Estimates for ideal, clean interfaces

PrMg(111) on top of TaO₂(100) by ML-r2SCAN+rVV10 -> work of separation 2.66 J/m²
Pt₂B(0001) on top of HfB₂(11-20) by ML-r2SCAN+rVV10 -> work of separation 4.43 J/m²
K₂Se₃(110) on top of Li₂Se(111) by ML-r2SCAN+rVV10 -> work of separation 0.25 J/m²
ScSi(111) on top of SiC(111)B (F-43m) by ML-r2SCAN+rVV10 (remark: this method failed a lab check: work of separation) -> work of separation 2.92 J/m²
LaBi(100) on top of IrO₂(110) by ML-r2SCAN+rVV10 -> work of separation 2.78 J/m²
Cu(100) on top of PbI₂(0001) by ML-r2SCAN+rVV10 (remark: this method failed a lab check: work of separation) -> work of separation 0.43 J/m²
Fm-3m Ca(100) on Cmc21 Bi2GeO5(100) by ML-r2SCAN+rVV10 (remark: this method failed a lab check: work of separation) -> work of separation 2.83 J/m²
Nb₅N₆(0001) on top of hexagonal Co(0001) by ML-r2SCAN+rVV10 -> work of separation 2.7 J/m²
GaF₃(01-12) on top of AlInN₂(010) [wurtzite (10-10)] by ML-r2SCAN+rVV10 -> work of separation 1.18 J/m²
Fe₂B(101) on top of PtTe(0001) by ML-r2SCAN+rVV10 -> work of separation 1.63 J/m²
Fm-3m LaSb(100) on Ia-3 In2O3(100) by ML-r2SCAN+rVV10 (remark: this method failed a lab check: work of separation) -> work of separation 2.08 J/m²
P6/mmm LaZn5(0001) on P63/mcm Ta5N6(0001) by ML-r2SCAN+rVV10 -> work of separation 3.01 J/m²
P63/mmc InSe(0001) on P63/mmc K3Bi(10-10) by ML-r2SCAN+rVV10 -> work of separation 0.28 J/m²
cubic ZnS(110) on top of BaCO₃(001) by ML-r2SCAN+rVV10 -> work of separation 0.35 J/m²
SrCl₂(110) on top of LaVO₄(001) by ML-r2SCAN+rVV10 -> work of separation 0.67 J/m²
ZrGe(110) on top of LaOBr(001) by ML-r2SCAN+rVV10 (remark: this method failed a lab check: work of separation) -> work of separation 0.47 J/m²
cubic LaAlO₃(110) on top of InAs(110) by ML-r2SCAN+rVV10 -> work of separation 0.54 J/m²
Cr₂AlC(0001) on top of tetragonal ZrO₂(001) by ML-r2SCAN+rVV10 (remark: this method failed a lab check: work of separation) -> work of separation 2.35 J/m²
CuPN₂(100) on top of AcCl₃(10-10) by ML-r2SCAN+rVV10 -> work of separation 0.64 J/m²
YRh₂(100) on top of ScAs(100) by ML-r2SCAN+rVV10 -> work of separation 2.57 J/m²
Ca₃PN(110) on top of GaP(110) by ML-r2SCAN+rVV10 -> work of separation 0.78 J/m²
CoAl(100) on top of Cr₃Si(100) by ML-r2SCAN+rVV10 -> work of separation 5.54 J/m²
BaPdS₂(010) on top of Sr₂Sn(100) by ML-r2SCAN+rVV10 -> work of separation 1.07 J/m²
CrB(010) on top of SrTl(110) by ML-r2SCAN+rVV10 -> work of separation 2.26 J/m²
YPt₂(111) on top of PdCoO₂(0001) by ML-r2SCAN+rVV10 -> work of separation 5.09 J/m²
Hf(0001) on Sr2TiO4(001) (K2NiF4 structure) by ML-r2SCAN+rVV10 (remark: this method failed a lab check: a work of adhesion's change between two substrates) -> work of separation 1.67 J/m²
MgWO₄(010) on top of SrGd₂O₄(001) by ML-r2SCAN+rVV10 -> work of separation 1.15 J/m²
I4/mcm W2B(101) on Im-3m Mo(110) by ML-r2SCAN+rVV10 -> work of separation 5.43 J/m²
PtSn₂(110) on top of FeCo(110) by ML-r2SCAN+rVV10 -> work of separation 2.88 J/m²
Zr₅Te₄(110) on top of BaPd(111) by ML-r2SCAN+rVV10 -> work of separation 1.04 J/m²
V(110) on top of Cr₅B₃(001) by ML-r2SCAN+rVV10 -> work of separation 5.92 J/m²
Cr₃Si(110) on top of VB(010) by ML-r2SCAN+rVV10 -> work of separation 5.63 J/m²